## ordered Hf0.5Zr0.5O2 in P21, No. 4, cerium on the zirconium site (Ce_Zr), growth conditions most conducive to defect formation
ML-r2SCAN with HSE06 band edges results
remark: further charges may be stable
defect formation energy with EF halfway between the VBM and CBM: 0.66 eV

## Ba3SiS5 in Pnma, No. 62, indium on the silicon site (In_Si)
an ML model of the study of a defect (r2SCAN+rVV10, against HSE06's band edges, with one trapped carrier's self-interaction removed) results
remark: further charges may be stable
defect formation energy E_f (EF at midgap, most favorable chemical potentials): -0.24 eV

## tin telluride (SnTe) in Pnma, No. 62, arsenic on the tin site (As_Sn), growth conditions most conducive to defect formation
ML-r2SCAN+rVV10 with HSE06 band edges results
remark: further charges may be stable
defect formation energy with EF halfway between the VBM and CBM: 0.77 eV

## Nb2PS10 in P21212, interstitial H, in the growth that favours it most
ML-r2SCAN+rVV10 with HSE06 band edges results
remark: further charges may be stable
defect formation energy with EF halfway between the VBM and CBM: 1.26 eV

## InFeCu2S4 in I-42m, No. 121, iron-on-copper antisite (Fe_Cu), growth conditions most conducive to defect formation
ML-r2SCAN+rVV10 with HSE06 band edges results
remark: further charges may be stable
defect formation energy with EF halfway between the VBM and CBM: 0.28 eV

## AcCa3As3 in P21/c, No. 14, actinium-on-arsenic antisite (Ac_As), growth conditions most conducive to defect formation
ML-r2SCAN with HSE06 band edges results
remark: further charges may be stable
defect formation energy with EF halfway between the VBM and CBM: 2.81 eV

## ordered Cd0.5Zn0.5S in P-4m2, No. 115, scandium on the zinc site (Sc_Zn), growth conditions most conducive to defect formation
ML-r2SCAN with HSE06 band edges results
remark: further charges may be stable
defect formation energy with EF halfway between the VBM and CBM: 0.24 eV

## TiMgAsP in Cc, No. 9, magnesium monovacancy (V_Mg), growth conditions most conducive to defect formation
ML-r2SCAN with HSE06 band edges results
remark: further charges may be stable
defect formation energy with EF halfway between the VBM and CBM: 1.99 eV